Learned estimates of DFT results for known or invented materials (not calculations):

Compound & Symmetry & Method & E_surf [J/m²] \\
\hline
O₃SSr(121) surface & Pnma & ML-r2SCAN meta-GGA & 0.44 \\
BaBi₂InZn(201̄) surface & C2/m & ML-r2SCAN+rVV10 & 0.48 \\